Zr$_2$Nb$_5$WFe$_{11}$ (No. 187) by ML-r2SCAN meta-GGA -> ρλ along the worst axis 29.1 ×10⁻¹⁶ Ω m²
Ca$_4$GaBi$_4$ (No. 137) by ML-r²SCAN+rVV10 -> ρλ along the worst axis 56 ×10⁻¹⁶ Ω m²
Tl3Mn2SbSe6 (C2/m) by ML-r²SCAN+rVV10 -> ρλ along the worst axis 52 ×10⁻¹⁶ Ω m²
CaCo$_6$Ga$_6$ (No. 71) by ML-r2SCAN meta-GGA -> ρλ along the worst axis 26.5 ×10⁻¹⁶ Ω m²
Cu$_6$InGe$_2$ (No. 136) by ML-r2SCAN meta-GGA -> ρλ along the worst axis 14.0 ×10⁻¹⁶ Ω m²
SZn6Ga (P-6m2) by ML-r2SCAN meta-GGA -> ρλ along the worst axis 19.3 ×10⁻¹⁶ Ω m²
Ba$_3$Pd$_3$Cu$_2$ (No. 63) by ML-r2SCAN meta-GGA -> ρλ along the worst axis 58 ×10⁻¹⁶ Ω m²
V$_{12}$PdAl$_3$ (No. 47) by ML-r2SCAN meta-GGA -> ρλ along the worst axis 22.8 ×10⁻¹⁶ Ω m²
Li$_4$Rh$_3$Al (No. 166) by ML-r2SCAN meta-GGA -> ρλ along the worst axis 15.8 ×10⁻¹⁶ Ω m²
Yb2Ru2Ni3In (Cm) by ML-r2SCAN meta-GGA -> ρλ along the worst axis 28.4 ×10⁻¹⁶ Ω m²
Zn$_6$Au$_2$Bi (No. 58) by ML-r2SCAN meta-GGA -> ρλ along the worst axis 19.4 ×10⁻¹⁶ Ω m²
YbAu2 (I4/mmm) by ML-r2SCAN meta-GGA -> ρλ along the worst axis 17.7 ×10⁻¹⁶ Ω m²
Ca$_2$Sn$_2$Mg$_5$ (No. 123) by ML-r2SCAN meta-GGA -> ρλ along the worst axis 26.6 ×10⁻¹⁶ Ω m²
BaPd$_2$Zn$_9$ (No. 141) by ML-r2SCAN meta-GGA -> ρλ along the worst axis 19.0 ×10⁻¹⁶ Ω m²
Ti$_5$Pt$_2$B$_8$ (No. 47) by ML-r2SCAN meta-GGA -> ρλ along the worst axis 43.0 ×10⁻¹⁶ Ω m²
Ga$_5$Ge$_4$Bi$_2$ (No. 12) by ML-r2SCAN meta-GGA -> ρλ along the worst axis 70 ×10⁻¹⁶ Ω m²
La$_2$O$_5$Al$_3$ (No. 72) by ML-r2SCAN meta-GGA -> ρλ along the worst axis 157 ×10⁻¹⁶ Ω m²
MoOsB$_2$ (No. 26) by ML-r2SCAN meta-GGA -> ρλ along the worst axis 14.7 ×10⁻¹⁶ Ω m²
LaGe2Si2 (I4/mmm) by ML-r2SCAN meta-GGA -> ρλ along the worst axis 27.4 ×10⁻¹⁶ Ω m²
HfTaMn$_3$Zn$_2$Fe$_6$ (No. 139) by ML-r2SCAN meta-GGA -> ρλ along the worst axis 33.3 ×10⁻¹⁶ Ω m²
La6SnGe2S3 (C2/m) by ML-r2SCAN meta-GGA -> ρλ along the worst axis 96 ×10⁻¹⁶ Ω m²
SrCu$_2$GaLa (No. 25) by ML-r2SCAN meta-GGA -> ρλ along the worst axis 28.3 ×10⁻¹⁶ Ω m²
SrNi3Cu9 (C2/m) by ML-r2SCAN meta-GGA -> ρλ along the worst axis 16.6 ×10⁻¹⁶ Ω m²
ScNiO$_3$ (No. 62) by ML-r²SCAN+U -> ρλ along the worst axis 68 ×10⁻¹⁶ Ω m²